Neither calculated nor measured, every value below is a machine-learned model's estimate of what the named method would find. Some random noise has been added.

The relaxed adhesion energy (work per area to split the interface, minimized over which surface keeps the impurity) for Sc(0001) on W2C(111) (ζ-Fe2N structure) with a sheet density of 6.1e14 S atoms per cm² between them (remark: not checked against measurements), according to ML-estimated r2SCAN, is 3.36 J/m².
The ML-estimated r2SCAN functional places the best-site segregation energy for Mg on a host lattice site at the interface of Si(110) with an overlayer of NiSi2 (remark: an idealized interface) at -3.25 eV.
When the Se-on-N substitution paired with the Ag_B substitutional defect at nearest-neighbour distance in BN (F-43m) is treated with ML-estimated HSE06, the binding energy (separated minus paired, all defects neutral) is 3.32 eV.
Note that the ML-estimated HSE06 neutral-state binding energy for the 1NN complex of an extra Pd atom between lattice sites with Zn at a site normally held by Si in SiGe, ordered as zinc blende (the real alloy is random) is about 1.2 eV.
If you need the binding energy (drop in energy from two distant neutral defects to one neutral pair) for the Mn_i defect immediately neighbouring Ti substituting for Ge in germanium, ML-estimated HSE06 gives 2.96 eV.
For the pair binding strength (energy by which the neutral pair lies below its separate neutral constituents) for Cd on the Ge sublattice in the first coordination shell of Sn on the Si sublattice in SiGe, ordered as zinc blende (the real alloy is random), the ML-estimated HSE06 value is about 0.1 eV.
Density functional theory with ML-estimated r2SCAN puts the relaxed separation work (lower of the values for leaving the impurity on the film or on the substrate) for RuAl(110) deposited over C at 0.29 monolayer coverage on W-ended WC(0001) (tungsten carbide structure) (remark: not checked against measurements) at about 4.6 J/m².
Result for RuAl(110)/YAlO3(100) (orthorhombic perovskite structure) with 2.6 N atoms per square nanometre between film and substrate (remark: this method failed a lab check: a work of adhesion's change between two substrates), ML-estimated r2SCAN+rVV10 level, relaxed separation work: 1.7 J/m2.
The ML-estimated HSE06 binding energy (neutral pair relative to its separate neutral parts, positive if bound) for one Ag atom in an interstitial position directly beside an interstitial Ag atom in SiGe (F-43m) is about 0.99 eV.
Modelling Ce(001) on anti-CdI2-type Ta2C(01-12) with S at 6.2 atoms per nm² where the two meet (remark: not checked against measurements) with ML-estimated r2SCAN, one finds that the relaxed work of separation (cost per unit area of detaching the film, with the impurity on the more favourable face) is about 2.22 J/m2.
Density functional theory with ML-estimated HSE06 puts the pair binding strength (energy by which the neutral pair lies below its separate neutral constituents) for SiC (F-43m) containing Cd on the Si sublattice and an interstitial Ta atom as nearest neighbours at 3.3 eV.
The short answer is that the ML-estimated HSE06 pair binding strength (energy by which the neutral pair lies below its separate neutral constituents) for the first-neighbour pair formed by H at an interstitial site and a single Ag atom replacing Ge in SiGe, ordered as zinc blende (the real alloy is random) is 1.4 eV.
The pairing energy (isolated neutral defects minus neutral pair, positive if bound) for one Au atom in an interstitial position adjacent to Pd on the Zn sublattice in ZnO, according to ML-estimated HSE06, is 3.4 eV.
For the relaxed work of separation (cost per unit area of detaching the film, with the impurity on the more favourable face) of an interface holding 0.80 ML of F between NiAl(110) and MoSi2(001) (molybdenum disilicide structure) (remark: not checked against measurements), ML-estimated r2SCAN yields about 0.4 J/m².
The short answer is that the ML-estimated r2SCAN+rVV10 work of separation (relaxed separated slabs minus the joined interface, per unit area, with the impurity on its preferred side) for an overlayer of RuAl(110) on WC-ended W2C(110) (ζ-Fe2N structure) with N impurities at 1.1e15 cm⁻² at the buried interface (remark: this method has passed no lab check, and failed one on pairs that react) is 2.44 J/m2.
ML-estimated HSE06 | substitutional Hf on the Al site as a nearest neighbour of one F atom in place of a host O atom in α-Al2O3 | binding energy (neutral pair relative to its separate neutral parts, positive if bound) | 0.4 eV
